Surrogate-model predictions

ML-r2SCAN+rVV10 run on Im-3m Fe(110)/Cmcm Fe3Al2Si4(021) finished: work of separation = 4.35 J/m²
ML-r2SCAN+rVV10 run on Fd-3m LaPt2(100) on P42/mnm SnO2(100) (remark: this method failed a lab check: work of separation) finished: work of separation = 2.46 J/m²
ML-r2SCAN+rVV10 run on P2/c InNbO4(110) on Fdd2 Ag2O3(010) finished: work of separation = 1.86 J/m²
ML-r2SCAN+rVV10 run on I41/amd HfSiO4(110) on C2/m In2Ge2O7(110) finished: work of separation = 1.77 J/m²
ML-r2SCAN+rVV10 run on P4/mmm BaNb4O6(100) on P4/nmm AgLaOS(102) (remark: this method failed a lab check: work of separation) finished: work of separation = 1.46 J/m²
ML-r2SCAN+rVV10 run on P6/mmm YCu5(10-10) on I4/m Nb21S8(110) finished: work of separation = 3.37 J/m²
ML-r2SCAN+rVV10 run on Pm-3m LaMg(110) on Im-3m Fe(100) finished: work of separation = 2.73 J/m²
ML-r2SCAN+rVV10 run on P2/c MgWO4(010)/Fm-3m BaSe(100) finished: work of separation = 0.85 J/m²